Surrogate-model predictions for possibly hypothetical materials (not calculations).

* melt-quenched amorphous Hf0.73Ca0.2Ta0.07O1.84: ML-r2SCAN meta-GGA (remark: a learned potential made the glass) static dielectric constant 17.9